According to ML-r²SCAN + spin-orbit coupling, K₂W₃O₉(TeO₃) (P31c) has a SOC-induced conduction-band spin splitting of 14.4 meV. According to ML-r²SCAN + spin-orbit coupling, BaEr₂Si₃O₁₀ (P6₃/mmc) has a SOC-induced conduction-band spin splitting of 0.0 meV. According to ML-r²SCAN + spin-orbit coupling, Fr₂NaAs (Cmcm) has a SOC-induced conduction-band spin splitting of 0.0 meV. At the ML-r²SCAN + spin-orbit coupling level, Rb₂TiSb₂Se₆ (C2/m) shows a SOC-induced conduction-band spin splitting of 0.0 meV. According to ML-r²SCAN + spin-orbit coupling, Gd₆MgO₈(SO₄)₂ (C2) has a SOC-induced conduction-band spin splitting of 0.4 meV. According to ML-r²SCAN + spin-orbit coupling, Zn₂W₃O₈ (C2/c) has a SOC-induced conduction-band spin splitting of 0.0 meV. At the ML-r²SCAN + spin-orbit coupling level, Sn₃As₃P (I2₁3) shows a SOC-induced conduction-band spin splitting of 0.2 meV. According to ML-r²SCAN + spin-orbit coupling, PbSn₂Br₆ (R3̄m) has a SOC-induced conduction-band spin splitting of 0.0 meV. According to ML-r²SCAN + spin-orbit coupling, C8H10N4O5 (P-1) has a SOC-induced conduction-band spin splitting of 0.0 meV. At the ML-r²SCAN + spin-orbit coupling level, Ga₅AgTe₃BrCl₉ (P2₁3) shows a SOC-induced conduction-band spin splitting of 0.8 meV. At the ML-r²SCAN + spin-orbit coupling level, Se₁₈H₁₄FNO (P2₁) shows a SOC-induced conduction-band spin splitting of 3.2 meV. According to ML-r²SCAN + spin-orbit coupling, Pt₁₂H₁₆NiO₂Se₈ (P1̄) has a SOC-induced conduction-band spin splitting of 0.0 meV.